formula; space group; method; formation energy per atom [eV/atom]
Sc₆Cu₅Sn; Cmmm; ML-r²SCAN; -0.32
Ni₂VO₄; I4₁/amd; ML-r²SCAN+U; -1.75
LaCu₅Ge; Cmmm; ML-r²SCAN; -0.22
La₇Pb₃O₂; P4̄c2; ML-r²SCAN; -1.50
Sr₁₆Ge₁₅TaO₄₈; Fm3̄m; ML-r²SCANh; -2.51
Sc3Ni; Fm-3m; ML-r²SCAN+rVV10; -0.14
Ti₄V₉Cr₃C₄; Pm3̄m; ML-r²SCAN; -0.32
Mg₂Ti₃O₈; C2/m; ML-r²SCAN; -3.20
Ti₄CrAu₃; Pmmm; ML-r²SCAN; -0.30
LaHBr₂; P6₃/mmc; ML-r²SCAN; -1.83
SrRh₂Au₂C; I4/mmm; ML-r²SCAN; -0.28
NbSe₂Br₂; C2/m; ML-r²SCAN+D4; -0.90
Be2TeS; Pna21; ML-r²SCAN+rVV10; -0.78
NbMo₂O₇; Pc; ML-r²SCAN+U+rVV10; -2.30
Ni₂RuAu; Pmm2; ML-r²SCAN; 0.14
AlPtSbO₆; P312; ML-r²SCAN+rVV10; -1.77
Ir4Ni5Zn; P2; ML-r²SCAN; -0.01
Hf₃Zr₃CdGe₇Te₃As₅; P1; ML-r²SCAN+rVV10; -0.68
La₆Nb₃Ag₄Pt₂; Pmm2; ML-r²SCAN; -0.33
CrMo₂PbO₈; P6₃; ML-r²SCAN+rVV10; -2.05
Rb4H2S; I41/amd; ML-r²SCAN+rVV10; -0.66
Ba6In13Fe2Ge7; P21; ML-r²SCAN; -0.37
LiGa₄Sb₄Br; Pmn2₁; ML-r²SCAN+rVV10; -0.41
CaMgGd2Si2N6; P1; ML-r²SCAN; -1.48